Estimated by a model fitted to DFT

With ML-predicted HSE06, we obtain for the Mg_Hf-O_i pair in m-HfO2 (remark: shallow levels aren't counted) a transition level above valence band (-2/-4) of 3.04 eV.